ML estimates for real and hypothetical materials

1. Sb2Mo2O11 [P3]: ML-r2SCAN+rVV10 shifted to the HSE06 gap birefringence at long wavelengths 0.06
2. Mo7Rh8CF48 [I4122]: ML-r2SCAN+U shifted to the HSE06 gap birefringence at long wavelengths 0.07
3. C12H11ZnIN3O [P-1]: ML-r2SCAN+rVV10 shifted to the HSE06 gap birefringence at long wavelengths 0.4
4. Ca2Ni3Fe8Nb2O22 [C2/m]: ML-r2SCAN+U shifted to the HSE06 gap birefringence at long wavelengths 0.06
5. Tl16H16O14W [P-1]: ML-r2SCAN+rVV10 shifted to the HSE06 gap birefringence at long wavelengths 0.07
6. K3Ac3HfS8 [R-3m]: ML-r2SCAN shifted to the HSE06 gap birefringence at long wavelengths 0.14
7. Li2RbMo3F12 [R-3m]: ML-r2SCAN+U shifted to the HSE06 gap birefringence at long wavelengths 0.03
8. RbCuPS4 [I4/mcm]: ML-r2SCAN+rVV10 shifted to the HSE06 gap birefringence at long wavelengths 0.6
9. K3Rb4NaAg4As4 [C2/c]: ML-r2SCAN+rVV10 shifted to the HSE06 gap birefringence at long wavelengths 0.4
10. C3H5N3O [P21/c]: ML-r2SCAN+rVV10 shifted to the HSE06 gap birefringence at long wavelengths 0.3
11. BiIn3(BO3)4 [R32]: ML-r2SCAN shifted to the HSE06 gap birefringence at long wavelengths 0.07
12. Y2Hf3O9 [P-62m]: ML-r2SCAN+U shifted to the HSE06 gap birefringence at long wavelengths 0.03
13. Zn3Cr4CdO16 [Cmcm]: ML-r2SCAN shifted to the HSE06 gap birefringence at long wavelengths 0.06
14. CeCuSbS4 [Imma]: ML-r2SCAN shifted to the HSE06 gap birefringence at long wavelengths 0.3
15. BaHgTe2 [I-42d]: ML-r2SCAN+rVV10 shifted to the HSE06 gap birefringence at long wavelengths 0.14
16. KCa4GeB3O11 [P-1]: ML-r2SCAN shifted to the HSE06 gap birefringence at long wavelengths 0.03
17. AuF3 [P-3c1]: ML-r2SCAN shifted to the HSE06 gap + spin-orbit coupling birefringence at long wavelengths 0.23
18. HfNbCu2As4O16 [P21/m]: ML-r2SCAN shifted to the HSE06 gap birefringence at long wavelengths 0.07
19. LaCu2ScO2Se2 [P4mm]: ML-r2SCAN shifted to the HSE06 gap birefringence at long wavelengths 0.09
20. Rb2CdBr3Cl [Immm]: ML-r2SCAN+rVV10 shifted to the HSE06 gap birefringence at long wavelengths 0.03
21. LiSr3Pu2O9 [Cm]: ML-r2SCAN shifted to the HSE06 gap birefringence at long wavelengths 0.06
22. Rb2Bi2(SO3)3F2 [Cm]: ML-r2SCAN shifted to the HSE06 gap + spin-orbit coupling birefringence at long wavelengths 0.09
23. La7Nb3W4O30 [P-1]: ML-r2SCAN shifted to the HSE06 gap birefringence at long wavelengths 0.09
24. RbKSb2Se4 [C2]: ML-r2SCAN+rVV10 shifted to the HSE06 gap birefringence at long wavelengths 0.4
25. Cs6KFe2Re3F22 [C2/c]: ML-r2SCAN+U shifted to the HSE06 gap birefringence at long wavelengths 0.012
26. P9H9BrO4 [P-1]: ML-r2SCAN+rVV10 shifted to the HSE06 gap birefringence at long wavelengths 0.14
27. Tl2GaSbSe4 [I-4]: ML-r2SCAN+rVV10 shifted to the HSE06 gap birefringence at long wavelengths 0.15
28. Sr2NiPoO6 [P21/c]: ML-r2SCAN+U shifted to the HSE06 gap birefringence at long wavelengths 0.024
29. Ra2Pu6U2O23 [Ama2]: ML-r2SCAN+U shifted to the HSE06 gap birefringence at long wavelengths 0.10
30. Sr2Cr3O8 [P-1]: ML-r2SCAN+U shifted to the HSE06 gap birefringence at long wavelengths 0.4
31. Ag2ScCl5 [C2/c]: ML-r2SCAN+rVV10 shifted to the HSE06 gap birefringence at long wavelengths 0.06
32. SrLaCuTe2Se [Pmc21]: ML-r2SCAN+rVV10 shifted to the HSE06 gap birefringence at long wavelengths 0.07